Rough figures, taken from calculations and perturbed at random.

The conduction band offset (Cd0.375Mg0.625Se0.5Te0.5 relative to Zn0.625Cd0.375Te) obtained with approximate HSE06 + spin-orbit coupling for Cd0.375Zn0.625Te/Cd0.375Mg0.625Se0.5Te0.5 on a (001) Zn0.5625Mg0.4375Te substrate is -0.10 eV.
What does approximate DFT (r2SCAN) give for the upper bound for the barrier height of long-range 3-D migration of migration of the hydrogen interstitial in bulk 2H-moly disulfide (1- charge state)? 1.6 eV.
The approximate r2SCAN+rVV10 with HSE06 band edges data give the valence band offset (IrAs3 relative to PrOCl) for Im-3 IrAs3(100) on P4/nmm PrOCl(001) (remark: 4f levels left out) as 2.7 eV.
Going by approximate r2SCAN+rVV10, the work per unit area to rigidly separate the interface for monolayer MoSe2 on TaS2 should be 0.20 J m-2.
Estimated E_mig along [0 0 1] for Ag migration by the interstitial mechanism in HfO2 (Pca21, polar orthorhombic, charge 0, unpaired electrons: 1) (approximate hybrid DFT (HSE06)): about 1.63 eV.
We consider β-Ga2O3/β-AlGaO3 on β-AlGaO3(001), for which the approximate dielectric-dependent hybrid + spin-orbit coupling conduction band offset (β-AlGaO3 relative to β-Ga2O3) is about 1.2 eV.
What does approximate HSE06 + spin-orbit coupling give for the valence band offset (CdTe relative to Hg0.5Cd0.5Te) of CdTe/Cd0.5Hg0.5Te on a (001) Hg0.5Cd0.5Te substrate? about -0.2 eV.
If approximate hybrid DFT (HSE06) is used for sulfur substituting for oxygen neighboring a gallium self-interstitial in β-gallium sesquioxide (No. 12) (remark: S_O–Ga_i(+3) may not be converged), the resulting metastable (3+/2+) CTL below the CBM is about 0.38 eV.
